Estimated by a model fitted to DFT

o-hafnium oxide (space group Pca21), interstitial K complexed with B at the Hf position by ML-estimated HSE06 hybrid DFT (remark: shallow levels aren't counted) → (0/-1) charge transition level above the VBM 5.19 eV
beta-gallium oxide, interstitial F complexed with N at the O position by ML-estimated HSE06 hybrid DFT (remark: shallow levels aren't counted) → (0/-1) charge transition level above the VBM 2.58 eV